ML-DFT-r2SCAN predicts that Heusler MgPd2Sb(100) surface has an E_vac − EF of 4.43 eV.

ML-r2SCAN+rVV10 predicts that C4H8MgN2O8S (R3) has a hole mass of 14.5 mₑ.

ML-DFT-r2SCAN gives Cr3Ir5 (Amm2) an electron-phonon resistivity at 300 K of 25.7 μΩ-cm.

ML-DFT-r2SCAN predicts that Ce2Co15Ga2 (R-3m) has an incompressibility of 151 GPa.

ML-r2SCAN+rVV10 gives BaHf6P2 (Immm) a predicted energy band gap of 0.00 eV.

ML-HSE06+SOC predicts that Al0.5Ga0.5As/In0.0625Al0.3125Ga0.625As on GaP(110) (remark: this method failed a lab check) has a CBO (In0.0625Al0.3125Ga0.625As relative to Al0.5Ga0.5As) of 0.07 eV.

ML-DFT-r2SCAN gives Zn4SiN4 (I-4) a CBM effective mass of 0.218 mₑ.

ML-r2SCAN+rVV10 gives AuRuTe4(001) surface (P2/m) an E_vac − EF of 5.00 eV.

ML-r2SCAN+rVV10 predicts that Ag3SbTe4 (C2/m) has a G-modulus of 15.6 GPa.

ML-r2SCAN+rVV10 predicts that a film of strontium(0001) on VIr3(100) (remark: this method failed a lab check) has an ideal work of separation (W_sep) of 2.99 J/m^2.

ML-DFT-r2SCAN gives Ba2Cr2InAgMo4O20 (Cc) an electronic part of the relative permittivity at the r²SCAN level of 4.41.

ML-DFT-r2SCAN predicts that Sr3Hf on amorphous HfSiO4 (remark: a learned potential made the glass; this method failed a lab check) has an effective work function of the metal on the dielectric of 3.64 eV.

ML-DFT-r2SCAN predicts that O in Rh at 500 K has a Gibbs free energy of grain boundary segregation of -1.20 eV.

ML-DFT-r2SCAN gives BeHfSe2 (P63mc) a hole mass of 0.39 mₑ.

ML-r2SCAN+rVV10 predicts that a neutral Cd vacancy in Cd4Se3S (Pmn21) (Cd-rich) has an E_form of 3.77 eV.

ML-DFT-r2SCAN predicts that CaNi2(PO4)2(001) surface (C2/c) (from the bulk band edges) has an ionization potential (IP) of 6.71 eV.

ML-DFT-r2SCAN gives SrMg11Rh (C2/m) a plasma frequency of 4.31 eV.

ML-DFT-r2SCAN predicts that Ga3IrPt2Se5 (P213) has an electronic part of the relative permittivity at the r²SCAN level of 15.3.

ML-DFT-r2SCAN gives a LaZn4 contact to silicon(100) an interfacial energy γ of 0.54 J/m^2.

ML-DFT-PBEsol predicts that Sc5Al3Zn3Ni2Ag2 (Cmmm) has an incompressibility of 99 GPa.

ML-DFT-r2SCAN predicts that Hf2ZrIr2AuAl3 (Amm2) has a heat of formation of -0.91 eV/atom.

ML-r2SCAN with HSE06's shift predicts that amorphous 48SiO2-40.2HfO2-11.7Ga2O3 (mol%) (remark: a learned potential made the glass; this method failed a lab check) has a predicted Eg (Tauc) of 5.74 eV.

ML-DFT-HSE06 predicts that O on P's site in In4As3P (P-43m) (remark: further charges may be stable) has a transition level ε(0/+) measured from the VBM of 0.66 eV.